Neural-network predictions.

Calculations on V₃Pt in contact with O-terminated diamond (001) with ML-r2SCAN yield an interface energy of -3.35 J m⁻². With ML-r2SCAN, we obtain for TaSi₂ in contact with β-Ga₂O₃ (100) an interface energy of 1.13 J m⁻². Calculations on TiPt₈ in contact with AlGaN₂ (0001̄) with ML-r2SCAN yield an interface energy of 1.05 J m⁻². Calculations on MoNi4 on Ge(001) with ML-r2SCAN yield an interface energy of 0.40 J m⁻². Calculations on Fe3Si on ZnS(001) with ML-r2SCAN yield an interface energy of 2.00 J m⁻². Calculations on ReSi in contact with GaP (001) with ML-r2SCAN yield an interface energy of 1.51 J m⁻². With ML-r2SCAN, we obtain for Pd₂Si in contact with 3C-SiC (110) an interface energy of 2.33 J m⁻². With ML-r2SCAN, we obtain for VIr₃ in contact with InAlAs₂ (001) an interface energy of 1.16 J m⁻². Calculations on NbPd₃ in contact with Ge (110) with ML-r2SCAN yield an interface energy of 0.31 J m⁻². Calculations on PdSn in contact with CdSe (101̄0) with ML-r2SCAN yield an interface energy of 0.80 J m⁻². Calculations on Ag₃Sn in contact with Ge (111) with ML-r2SCAN yield an interface energy of 0.56 J m⁻². Calculations on Hf₂Ni in contact with GaSb (001) with ML-r2SCAN yield an interface energy of 0.28 J m⁻².